| formula | symmetry | case | theory | result |
|---|---|---|---|---|
| tetragonal Nd₂Mg₂GeO₇ | P4̄2₁m | 300 K | ML-r²SCAN | isotopically pure lattice thermal conductivity 3.8 W/(m K) |
| triclinic AuPaBr₆ | P1̄ | 300 K | ML-r2SCAN+rVV10 | isotopically pure lattice thermal conductivity 0.46 W/(m K) |
| LiBiW2S8 | C2/c | at 300 K | ML-r²SCAN | isotopically pure lattice thermal conductivity 1.60 W/(m K) |
| monoclinic Zn₂GeMo₆O₂₁ | P2₁ | 300 K | ML-r²SCAN | isotopically pure lattice thermal conductivity 0.86 W/(m K) |
| monoclinic LuFeO₃ | P2₁/c | 300 K | ML-r2SCAN+U | isotopically pure lattice thermal conductivity 4.3 W/(m K) |
| rhombohedral BaMn₂(PO₄)₂ | R3̄ | 300 K | ML-r2SCAN+U | isotopically pure lattice thermal conductivity 2.46 W/(m K) |
| tetragonal K₂Cu₂O₃ | P4₃2₁2 | 300 K | ML-r²SCAN | isotopically pure lattice thermal conductivity 2.28 W/(m K) |
| cubic Be₈VIn₂Te₁₀Se₂ | P4̄3m | 300 K | ML-r2SCAN+rVV10 | isotopically pure lattice thermal conductivity 12.4 W/(m K) |
| monoclinic Fr₂K₃H₅ | C2/m | - | ML-r2SCAN+rVV10 | mean lattice thermal conductivity with one isotope of each element at 300 K by the Boltzmann equation in r2SCAN 1.21 W/(m K) |
| Li3Mn2US6 | C2/m | temperature: 300 | ML-r2SCAN+rVV10 | mean lattice thermal conductivity with one isotope of each element at 300 K by the Boltzmann equation in r2SCAN 1.88 W/(m K) |
| orthorhombic La₂CuSbS₅ | Ima2 | 300 K | ML-r2SCAN+rVV10 | isotopically pure lattice thermal conductivity 0.99 W/(m K) |
| cubic manganese ferrite (MnFe₂O₄) | Fd3̄m | 300 K | ML-r2SCAN+U | isotopically pure lattice thermal conductivity 15.9 W/(m K) |
| Sm4Cu2O7 | C2/m | at 300 K | ML-r²SCAN | isotopically pure lattice thermal conductivity 3.08 W/(m K) |
| orthorhombic SrTb₂O₄ | Cmcm | 300 K | ML-r²SCAN | isotopically pure lattice thermal conductivity 7.1 W/(m K) |
| cubic Fr₃K₇CuSi₈Au₃ | Pa3̄ | 300 K | ML-r²SCAN | isotopically pure lattice thermal conductivity 0.37 W/(m K) |
| Al2Te5 | C2/m | at 300 K | ML-r2SCAN+rVV10 | isotopically pure lattice thermal conductivity 3.06 W/(m K) |
| monoclinic AgMg₂TlSe₄ | Cm | 300 K | ML-r2SCAN+rVV10 | isotopically pure lattice thermal conductivity 0.98 W/(m K) |
| SrPt2S4 | P21/m | at 300 K | ML-r2SCAN+rVV10 | isotopically pure lattice thermal conductivity 3.11 W/(m K) |
| tetragonal indium phosphate (InPO₄) | I4₁md | 300 K | ML-r2SCAN+U | isotopically pure lattice thermal conductivity 4.6 W/(m K) |
| GeNbS5 | C2/c | at 300 K | ML-r2SCAN+rVV10 | isotopically pure lattice thermal conductivity 3.5 W/(m K) |
| BeIn2GeP2Se2 | P-4m2 | temperature: 300 | ML-r²SCAN | mean lattice thermal conductivity with one isotope of each element at 300 K by the Boltzmann equation in r2SCAN 15.1 W/(m K) |
| orthorhombic Ac₂TiO₅ | Cmcm | - | ML-r²SCAN | mean lattice thermal conductivity with one isotope of each element at 300 K by the Boltzmann equation in r2SCAN 2.70 W/(m K) |
| BaLi7Mg14Al7Te30 | I-42m | temperature: 300 | ML-r²SCAN | mean lattice thermal conductivity with one isotope of each element at 300 K by the Boltzmann equation in r2SCAN 2.04 W/(m K) |
| cubic Bi₂MgS₄ | Fd3̄m | 300 K | ML-r2SCAN+rVV10 | isotopically pure lattice thermal conductivity 3.03 W/(m K) |